At the ML-r2SCAN level, a neutral vacancy on the Ce sublattice in LuCe8AsO19 [No. 1] (Ce-rich) shows a formation energy of 12.18 eV.
At the ML-r2SCAN+U level, CrCaGe2O6 [No. 14] (at 300 K) shows a monoisotopic lattice thermal conductivity of 4.7 W/m·K.
At the ML-r2SCAN+rVV10 level, the CrMo6Nb(001) surface [No. 38] shows an E_vac − EF of 4.55 eV.
At the ML-r2SCAN+U level, YWF5 [C2/c] (at 300 K) shows a monoisotopic lattice thermal conductivity of 2.53 W/m·K.